ordered Mg<sub>0.2</sub>Cd<sub>0.8</sub>Te (P3m1, no. 156) was studied in ML-r²SCAN, where its mean κ<sub>lat</sub> at 300 K with no phonon–isotope scattering (r2SCAN phonon BTE) equals 4 W/(m K).
a rhombohedral Ba<sub>3</sub>Nb<sub>2</sub>O<sub>8</sub> (01-12)/cubic ScF<sub>3</sub> (100) stack was studied in ML-r2SCAN+rVV10 (remark: this method failed a lab check), where its W<sub>sep</sub> equals 1.3 J/m2.